Al2ZnCd2Te6 (space group #3)
functional: ML-GW (G0W0 from r2SCAN)
predicted bandgap: 2.6 eV

K2CuMnO4 (space group #70)
functional: ML-HSE
predicted bandgap: 2.7 eV

Rb8TiV4Te12Pd3S4 (space group #2)
functional: ML-DD-r2SCANH with spin-orbit coupling
predicted bandgap: 1.4 eV

RhSCl (space group R-3m)
functional: ML-DD-RSH-CAM
predicted bandgap: 2.5 eV

Li8CaMg7P8 (space group #114)
functional: an ML model of an optimally tuned hybrid with spin-orbit coupling
predicted bandgap: 2.6 eV

BaCs2F4 (space group #12)
functional: ML-HSE
predicted bandgap: 7.4 eV

Y4Hf4O5N4I6 (space group I-4m2)
functional: ML-HSE
predicted bandgap: 2.8 eV

BiAlHfO5 (space group #14)
functional: ML-HSE
predicted bandgap: 4.5 eV

YInTe3 (space group #12)
functional: ML-DD-r2SCANH with spin-orbit coupling
predicted bandgap: 1.2 eV

AgZnPS4 (space group #82)
functional: ML-HSE
predicted bandgap: 3.5 eV

Ba3Sb2S2 (space group #13)
functional: ML-HSE
predicted bandgap: 0.4 eV

Li5H3F2 (space group C2/m)
functional: ML-HSE
predicted bandgap: 5.5 eV

Ba5Si10S4N10O6 (space group Pbcn)
functional: ML-HSE
predicted bandgap: 4.4 eV

NaAlZnCdTe4 (space group #19)
functional: ML-HSE
predicted bandgap: 2.2 eV

YPdScSe3 (space group #63)
functional: ML-HSE
predicted bandgap: 0.8 eV

Mn3InGe3Cl5 (space group #63)
functional: ML-HSE
predicted bandgap: 0.7 eV

LiGeSeS (space group #12)
functional: ML-DD-r2SCANH with spin-orbit coupling
predicted bandgap: 2.5 eV

Zn2AlSiPSe4 (space group #20)
functional: ML-HSE
predicted bandgap: 2.8 eV

MoMnO4 (space group #63)
functional: ML-HSE
predicted bandgap: 3.5 eV

Sr4Mn2Ga6Ge3As10 (space group #14)
functional: ML-HSE
predicted bandgap: 0.8 eV

KNbH2Cl8 (space group #2)
functional: ML-HSE
predicted bandgap: 3.4 eV

Cs6NbRu3O8F13 (space group #12)
functional: ML-HSE
predicted bandgap: 2.9 eV

TlCuScTe3 (space group #11)
functional: ML-HSE
predicted bandgap: 0.0 eV

CrAsTe4 (space group #12)
functional: ML-HSE
predicted bandgap: 0.0 eV